Estimates, from a fitted model

Columns: ML-estimated enthalpy of formation from the elements [eV/atom]; ML-estimated Debye temperature [K]; ML-estimated highest phonon frequency [cm^-1]
Ba3Na3PbF11, -3.40, 286, 410
Na3TeO3N, -1.27, 310, 961
NbAl0.92Cu1.08, -0.31, 434, 400
TiC0.9312B0.0288, -0.96, 943, 634
Nb4Cu2OsO14, -2.20, 445, 881
hafnium diarsenide (HfAs2), -0.85, 347, 248
La3Mg4Zn2N7, -1.06, 475, 635
CeLu3V4O16, -3.14, 400, 912
AlVO4, -2.80, 645, 1017
TbCd3SeBr7, -1.36, 146, 227
Na4BeBr2O8, -1.24, 350, 932
TaAu2, -0.11, 240, 156
KCrBr4, -1.36, 143, 280
Rb2Ti3O7, -3.05, 429, 899
CeN2, -1.33, 445, 867
Mo0.6O0.4Te2, -0.36, 165, 538
C3O7Rb2S, -1.55, 255, 1745
SrH6SO7, -1.59, 347, 3206
Sr2Hf3GeO10, -3.43, 458, 835
Mg3Fe2WO9, -2.42, 558, 790
SiBi, 0.04, 169, 424
Mg2La2S5, -2.12, 320, 377
CoSe4Ag6, -0.18, 160, 229
Mg2NiSe6, -0.72, 275, 291
Tb4O3, -2.69, 321, 397
tetragonal Rb2PbBr4 (P4/mmm), -1.53, 123, 124
tetragonal HO2 (I4/mmm), -0.11, 295, 3294
Cu8SnS6, -0.31, 269, 358
TcH4, 0.11, 459, 1955
RuLa3, -0.26, 146, 160
PtAs2O6, -1.17, 482, 749
TlCd3, -0.01, 111, 105